Calculated results with some random noise added

bulk 2H-MoS2 (P6_3/mmc, hexagonal), migration of the Br interstitial, q = +1 by approximate DFT-r2SCAN (remark: The test that the top is a first-order saddle didn't settle) → migration energy barrier Em parallel to the (0 0 1) plane 0.02 eV